Estimates from a network trained on simulations for possibly hypothetical materials (not simulated directly):

We ran ML-r2SCAN+rVV10 on BiAgBa2 (No. 173) and found that its mean lattice thermal conductivity with one isotope of each element at 300 K by the Boltzmann equation in r2SCAN is 0.7 W/(m K).

We ran ML-r2SCAN meta-GGA on BiAg2SbTe4 (No. 10) and found that its mean linear thermal expansion at 300 K is 22 ppm/K.

When C18Li6F18N2 (No. 2) is calculated with ML-r2SCAN+rVV10, the estimated band gap is 2.8 eV.

We ran an ML model of a learned potential on a-Ge26As18S45Te11 and found that its density is 3.5 g/cm³.

When In0.1875Al0.125Ga0.6875As/Cd0.875Mg0.125Se on In0.125Al0.875As(001) is calculated with ML-HSE06+SOC (remark: this method failed a lab check), the hole barrier from the first layer into the second is 0.7 eV.

When a-Zr81H16Ge3 (ρ = 2.998 g/cm³) is calculated with ML-r2SCAN+rVV10 (remark: a learned potential made the glass), the formation energy is 0.1 eV/atom.

We ran ML-r2SCAN+rVV10 on amorphous 54.9GeO2-35.2ZrO2-9.9Al2O3 (mol%) (remark: a learned potential made the glass) and found that its formation energy is -2.6 eV/atom.

When amorphous Ba34Zr33Hf33 oxide is calculated with ML-r2SCAN+rVV10 (remark: a learned potential made the glass), the Young's modulus is 83 GPa.

We ran ML-r2SCAN+rVV10 on BL OsRhTe4 (remark: this method failed a lab check) and found that its work of separation is 0.72 J/m².

We ran ML-HSE06 hybrid DFT on C24H22N4O8S2 (No. 2) and found that its electronic permittivity is 3.0.

We ran ML-HSE06+SOC on an InAsP (P content 68.75%)/In0.625Ga0.375As0.125P0.875 heterostructure on InP(001) (remark: this method failed a lab check) and found that its electron barrier from the first layer into the second is 0.2 eV.

When AuCu4Si (No. 74) is calculated with ML-r2SCAN meta-GGA, the bulk modulus is 152 GPa.

We ran ML-r2SCAN+rVV10 on the interface between Rh(001) and B-terminated Ta2B(001) (CuAl2 structure) (remark: this method failed a lab check) and found that its work of separation is 5.7 J/m².

When a-Al0.82Ta0.18O0.656N0.683 is calculated with ML-r2SCAN with HSE06's shift (remark: a learned potential made the glass; this method failed a lab check), the estimated Tauc gap is 3.8 eV.

When Hf2SiO6 (No. 15) is calculated with ML-HSE06 hybrid DFT, the estimated band gap is 6.5 eV.

We ran ML-r2SCAN meta-GGA on BiPd in contact with a-Al2O3 (remark: a learned potential made the glass) and found that its unrelaxed work of separation is 0.1 J/m².

We ran ML-r2SCAN with HSE06's shift on amorphous Zn66Si22Mo12 oxide (remark: a learned potential made the glass; this method failed a lab check) and found that its estimated Tauc gap is 3.7 eV.

We ran ML-r2SCAN meta-GGA on Sr6HoSc(BO3)6 (R-3) (at 300 K) and found that its isotopically pure lattice thermal conductivity is 1.6 W/(m K).

When the (001) GeIrGdGaSn surface (No. 129) is calculated with ML-r2SCAN meta-GGA, the work function is 4.4 eV.

When LaTaZn6 (P4/mmm) is calculated with ML-r2SCAN meta-GGA, the shear modulus is 36 GPa.

We ran ML-r2SCAN meta-GGA on Ga2Th3As2 (No. 166) and found that its energy of formation is -1.1 eV per atom.

When an orthorhombic MoO3(100)/monoclinic Y2SiO5(10-1) junction is calculated with ML-r2SCAN+rVV10 (remark: this method failed a lab check), the work of separation is 0.4 J/m².

When a CdMgS (Cd content 56.25%)/AlGaAs (Al content 6.25%) heterostructure on ZnSe0.75Te0.25(110) is calculated with ML-HSE06+SOC (remark: this method failed a lab check), the electron barrier from the first layer into the second is 0.0 eV.

When the (310) surface of Rh2TeO6 (P42/mnm) is calculated with ML-r2SCAN+rVV10, the surface energy is 1.7 J/m².

When Ag2CaSr2 (No. 127) is calculated with ML-r2SCAN meta-GGA, the resistivity at 300 K is 27 μΩ cm.

We ran ML-r2SCAN+rVV10 on the (101) BaSiO3 surface (No. 19) (from the bulk band edges) and found that its ionization potential is 5.4 eV.

When Zr on Sc's site in Sr3ScAs3 (Cmce) is calculated with ML-r2SCAN+rVV10 with HSE06 band edges (remark: further charges may be stable), the transition level above valence band (+1/0) is 1.6 eV.

When amorphous 75.4Ta2O5-15.8GeO2-8.8ZnO (mol%) is calculated with ML-r2SCAN+rVV10 (remark: a learned potential made the glass), the Young's modulus is 91 GPa.

When BeZnMgO3 (No. 33) is calculated with ML-r2SCAN meta-GGA, the energy of formation is -2.5 eV per atom.

When amorphous As93Al7 oxynitride with 37% N is calculated with ML-r2SCAN meta-GGA (remark: a learned potential made the glass), the estimated gap with tail states is 2.4 eV.

When amorphous Hf77Si14Zr9 oxynitride with 50% N is calculated with ML-r2SCAN+rVV10 (remark: a learned potential made the glass), the density is 8.8 g/cm³.

When the (010) surface of ZrWO5 (Cc) is calculated with ML-r2SCAN meta-GGA, the ionization potential is 7.8 eV.